Estimates, from a fitted model

# ML-estimated mean atomic volume [Å³]; ML-estimated thermal conductivity [W m⁻¹ K⁻¹]
RbLaV4O12: 15.03 1.93
RbNdMn3Se2S3: 24.6 1.35
Gd6Cl13: 25.6 1.83
Cmcm CsY2Ag3Te5: 31.0 0.59
PbLuBO4: 13.16 2.11
Pm-3m Mn3Cu0.67Ge0.33N0.86: 11.97 9.1
CeMg2In4: 25.1 13.8
CaMgPd: 22.5 55
Ho2Ir21B6: 13.48 13.2
CaGe4I6: 34.8 0.61
Cu4Ce3Ge4: 19.14 4.49
CsSrCO3F: 17.65 1.17
CoSr2O3: 14.99 2.91
KBe4SbO7: 10.03 4.26
Mg2ZnH2BrN3: 14.00 3.70
H4C10SO: 10.81 3.87
Zn3Al4Sb6H12O30: 9.43 2.64
ZrMn2H4O6: 9.62 1.91
K2Ho6SnH6S15: 20.7 1.04
SrAsH10S3O5: 12.16 0.91
Y3Ta2Ga2Ni6Pd: 16.21 9.3
Ca2MoSeO6: 14.91 1.82
K2MoS5C2O4: 20.6 1.43
P-1 CaNi2P2O8: 11.04 3.68